Estimates for ideal, clean interfaces

formula & method & remark & interface separation energy [J m⁻²] \\
\hline
Ti$_2$AlN (0001) deposited on SrF$_2$ (110) & ML-r2SCAN+rVV10 & this method failed a lab check: work of separation & 0.6 \\
FePt (100) deposited on TaN (10$\bar{1}$1) (P$\bar{6}$2m) & ML-r2SCAN+rVV10 & - & 3.4 \\